Machine-learning estimates, not calculations

crystal, theory, remark, work of separation [J/m²]
orthorhombic LaRh(010) on a cubic BP(100) substrate, ML-estimated r²SCAN+rVV10, this method failed a lab check: work of separation, 2.74
orthorhombic Sc2Te3(001) on a tetragonal Rb2HgO2(001) substrate, ML-estimated r²SCAN+rVV10, -, 0.29
cubic YSe(100) on a trigonal Nd2O2Se(0001) substrate, ML-estimated r²SCAN+rVV10, this method failed a lab check: work of separation, 0.92
orthorhombic Ca2SiO4(010) on a monoclinic HfS3(001) substrate, ML-estimated r²SCAN+rVV10, -, 0.35